The (101) facet of Ag$_{11}$Sr (No. 141) was studied in an ML model of the study of adsorption in HSE06+D4 (starting from r2SCAN's structures), where its E$_{ads}$(H) from HSE06+D4 equals -0.26 eV.